amorphous As77Al23 oxynitride with 37% N was studied in ML-HSE06 (remark: a learned potential made the glass), where its predicted gap with tail states equals 3.41 eV.

Within ML-r2SCAN, amorphous La75Si13Al12 oxide (remark: a learned potential made the glass) is found to have a predicted gap with tail states of 4.06 eV.

Within ML-HSE06, amorphous Al61Sc27Y12 oxide (remark: a learned potential made the glass) is found to have a predicted gap with tail states of 5.31 eV.

Within ML-HSE06, amorphous As43Te46Se11 (remark: a learned potential made the glass) is found to have a predicted gap without tail states of 1.45 eV.

amorphous 64.9SiO₂–16.8TiO₂–13.6MgO–4.7Al₂O₃ (mol%) was studied in ML-HSE06 (remark: a learned potential made the glass), where its predicted gap with tail states equals 4.51 eV.

amorphous 53TeO₂–31MgO–16SrO (mol%) was studied in ML-HSE06 (remark: a learned potential made the glass), where its predicted gap with tail states equals 3.84 eV.

Within ML-HSE06, amorphous 38.7Al₂O₃–28.8La₂O₃–12.6Sc₂O₃–19.8SiO₂ (mol%) (remark: a learned potential made the glass) is found to have a predicted gap with tail states of 5.39 eV.

Within ML-HSE06, amorphous 41.3Y₂O₃–43.5SiO₂–11.6SrO–3.6Sc₂O₃ (mol%) (remark: a learned potential made the glass) is found to have a predicted gap with tail states of 5.36 eV.

Within ML-HSE06, a-As₄₂Ge₂₁Si₁₀Te₂₇ (remark: a learned potential made the glass) is found to have a predicted gap without tail states of 1.48 eV.

Within ML-HSE06, amorphous Si26Ge10S64 (remark: a learned potential made the glass) is found to have a predicted gap without tail states of 3.35 eV.

a-As₅₁Ge₁₁Ga₄S₃₄ was studied in ML-HSE06 (remark: a learned potential made the glass), where its predicted gap without tail states equals 2.00 eV.

Within ML-r2SCAN+D3, a-Ge₅₅Te₄₅ (remark: a learned potential made the glass) is found to have a predicted gap without tail states of 1.00 eV.

amorphous 66.7SiO₂–13Sc₂O₃–20.3HfO₂ (mol%) was studied in ML-r2SCAN (remark: a learned potential made the glass), where its predicted gap with tail states equals 4.36 eV.

Within ML-r2SCAN, amorphous Sb80Ta20 oxide (remark: a learned potential made the glass) is found to have a predicted gap with tail states of 2.63 eV.

Within ML-r2SCAN+D3, a-Ge₄₅Si₉Sb₁₁S₃₅ (remark: a learned potential made the glass) is found to have a predicted gap without tail states of 1.35 eV.

Within ML-HSE06, amorphous Ge60Si9S31 (remark: a learned potential made the glass) is found to have a predicted gap without tail states of 1.69 eV.

Within ML-HSE06, amorphous 78TiO₂–22GeO₂ (mol%) (remark: a learned potential made the glass) is found to have a predicted gap with tail states of 3.96 eV.

a-Ga₁₀S₈Te₅₈Se₂₄ was studied in ML-r2SCAN+D3 (remark: a learned potential made the glass), where its predicted gap without tail states equals 0.98 eV.

Within ML-r2SCAN+D3, a-S₄₁Ge₆Ga₅₃ (remark: a learned potential made the glass) is found to have a predicted gap without tail states of 1.96 eV.

amorphous 82.4SiO₂–17.6Sc₂O₃ (mol%) was studied in ML-HSE06 (remark: a learned potential made the glass), where its predicted gap with tail states equals 5.64 eV.

Within ML-r2SCAN, amorphous 59.2SiO₂–26.1La₂O₃–14.8Ta₂O₅ (mol%) (remark: a learned potential made the glass) is found to have a predicted gap with tail states of 4.23 eV.

amorphous Si56Al40Ti4 oxynitride with 32% N was studied in ML-r2SCAN (remark: a learned potential made the glass), where its predicted gap with tail states equals 2.44 eV.

Within ML-HSE06, a-Si₀.₇₁Ta₀.₁₅La₀.₁₄O₁.₁₀₉N₀.₅₉₇ (remark: a learned potential made the glass) is found to have a predicted gap with tail states of 3.73 eV.

Within ML-HSE06, amorphous 26.1Y₂O₃–50.7SiO₂–23.1La₂O₃ (mol%) (remark: a learned potential made the glass) is found to have a predicted gap with tail states of 5.50 eV.